# Output of a DFT surrogate for real and hypothetical materials (not first-principles results)

Y2Si2O7 (space group P2_1/c, No. 14), Au at an interstitial site (Au_i); an ML model of the study of a defect (r2SCAN, against HSE06's band edges) (remark: further charges may be stable); formation energy of the defect with the Fermi level at mid-gap, under growth conditions that favour it 3.81 eV
TaBa6Sb3O16 (space group R-3m, No. 166), Rh substituting for Sb (Rh_Sb), at the chemical potential limit most favorable to the defect; ML-r2SCAN with HSE06 band edges (remark: further charges may be stable); E_form (EF at midgap) 0.21 eV